According to ML-HSE06 + spin-orbit coupling, the GaAs/MgSe interface grown on GaAs(001) (remark: this method failed a lab check) has a CBO (MgSe relative to GaAs) of 0.39 eV.

According to ML-HSE06 + spin-orbit coupling, GaAs0.625P0.375/Si0.9375Ge0.0625 on Ge(110) (remark: this method failed a lab check) has a CBO (Si0.9375Ge0.0625 relative to GaAs0.625P0.375) of -0.52 eV.

At the ML-HSE06 + spin-orbit coupling level, the Cd0.5Zn0.5Se/In0.875Ga0.125As0.625P0.375 interface grown on InP(001) (remark: this method failed a lab check) shows a CBO (In0.875Ga0.125As0.625P0.375 relative to Zn0.5Cd0.5Se) of -0.25 eV.

At the ML-HSE06 + spin-orbit coupling level, the ZnTe0.3125Se0.6875/InP interface grown on InAs(001) (remark: this method failed a lab check) shows a CBO (InP relative to ZnSe0.6875Te0.3125) of -0.39 eV.

According to ML-HSE06 + spin-orbit coupling, GaP/Al0.5Ga0.5As0.5P0.5 on GaAs(001) (remark: this method failed a lab check) has a CBO (Al0.5Ga0.5As0.5P0.5 relative to GaP) of 0.09 eV.

According to ML-HSE06 + spin-orbit coupling, Zn0.25Cd0.75Se/Al0.4375Ga0.5625As on GaAs(110) (remark: this method failed a lab check) has a CBO (Al0.4375Ga0.5625As relative to Zn0.25Cd0.75Se) of 0.89 eV.

At the ML-HSE06 + spin-orbit coupling level, the GaP0.9375As0.0625/AlSb interface grown on GaSb(001) (remark: this method failed a lab check) shows a CBO (AlSb relative to GaAs0.0625P0.9375) of 1.08 eV.

At the ML-HSE06 + spin-orbit coupling level, the Mg0.0625Zn0.9375S/Zn0.875Hg0.125S interface grown on GaP(110) (remark: this method failed a lab check) shows a CBO (Hg0.125Zn0.875S relative to Zn0.9375Mg0.0625S) of -0.36 eV.

At the ML-HSE06 + spin-orbit coupling level, the AlP0.8125As0.1875/AlP0.5As0.5 interface grown on Al0.5625Ga0.4375P(001) (remark: this method failed a lab check) shows a CBO (AlAs0.5P0.5 relative to AlAs0.1875P0.8125) of 0.04 eV.

At the ML-HSE06 + spin-orbit coupling level, GaP/In0.0625Al0.25Ga0.6875N on GaN(0001) (remark: this method failed a lab check) shows a CBO (In0.0625Al0.25Ga0.6875N relative to GaP) of 0.05 eV.

According to ML-HSE06 + spin-orbit coupling, In0.25Al0.75As/Ge on GaAs(110) (remark: this method failed a lab check) has a CBO (Ge relative to In0.25Al0.75As) of -0.06 eV.

According to ML-HSE06 + spin-orbit coupling, the GaAs/MgTe0.25S0.75 interface grown on InP(001) (remark: this method failed a lab check) has a CBO (MgS0.75Te0.25 relative to GaAs) of 0.91 eV.